Surrogate-model predictions for known or invented materials.

monoclinic C12H14CaN2O8 in No. 12 by ML-r2SCAN+rVV10 → effective hole mass for density of states calculations 9.1 m_0
monoclinic Au3As11 in No. 8 by ML-r²SCAN → effective hole mass for density of states calculations 0.65 m_0
orthorhombic Ti5La3O12 in No. 50 by ML-r2SCAN+U → effective hole mass for density of states calculations 9.0 m_0
monoclinic Ti4Eu2RbO10Cl in No. 14 by ML-r²SCAN → effective hole mass for density of states calculations 28.9 m_0
orthorhombic BeTbCsTe3 in No. 63 by ML-r2SCAN+rVV10 → effective hole mass for density of states calculations 0.79 m_0
tetragonal Zn2La2O5 in No. 123 by ML-r2SCAN+U → effective hole mass for density of states calculations 2.39 m_0
orthorhombic CdCuCa14O16 in No. 47 by ML-r2SCAN+U → effective hole mass for density of states calculations 5.9 m_0
rhombohedral Bi6BeTe10 in No. 166 by ML-r2SCAN+rVV10 → effective hole mass for density of states calculations 0.58 m_0
RbK3Cu2P2 in Pm by ML-r2SCAN+rVV10 → effective hole mass for density of states calculations 3.53 m_0
LaBe3P3 in P63/mmc by ML-r²SCAN → effective hole mass for density of states calculations 0.87 m_0
Y3La5O12 in Ia-3d by ML-r²SCAN → effective hole mass for density of states calculations 5.2 m_0
trigonal AlScTeO6 in No. 163 by ML-r²SCAN → effective hole mass for density of states calculations 11.9 m_0
monoclinic NpCu2Li2S4 in No. 12 by ML-r2SCAN+rVV10 → effective hole mass for density of states calculations 2.44 m_0
RbMoI6 in C2 by ML-r2SCAN+U+rVV10 → effective hole mass for density of states calculations 2.21 m_0
monoclinic Hf2P2O12Se in No. 9 by ML-r²SCAN → effective hole mass for density of states calculations 6.0 m_0
orthorhombic Sn3Y2Sr3S12 in No. 26 by ML-r²SCAN → effective hole mass for density of states calculations 3.36 m_0